Surrogate-model predictions

monoclinic HfO2 (space group P21/c), Ca on Hf's site next to interstitial vanadium (V, which isn't a vacancy) by ML-predicted HSE06 (remark: shallow levels aren't counted) -> (2-/1-) level relative to the valence band maximum 4.55 eV